Estimates, from a fitted model

compound | ML-estimated electron work function [eV]
RbNd₀.₂₅Ho₀.₇₅S₂: 4.05
Tb₀.₃Sm₀.₇Bi₅.₈₆: 4.06
Bi₂HgTe₄: 5.05
Mg13B3: 3.59
Sn₃.₈Si₀.₂P₂.₆₅: 4.68
CeISe (P3m1, trigonal): 3.63
Zn0.0249Mn0.8051Cu1.18As0.99: 4.44
Ca₀.₉La₀.₁B₆: 2.83
Sr0.89La0.11B6: 2.93
BaClCuO: 4.35
HfC₀.₆₅₆N₀.₁₆₄: 3.44
Ho₂Li₂NaP₂Sb: 3.12
CuBON: 5.32
Se₃Y: 5.07
BrTbTe: 4.70
Pr2Tm6SnS14: 4.65
Mg₀.₄₆₅Yb₀.₄₆₅Si₂: 4.08
As₂Ti (Pmn2₁, orthorhombic): 4.74
Si₀.₆₅Ni₀.₃₅ (P6₃/mmc, hexagonal): 5.04
LaO₁₃: 5.47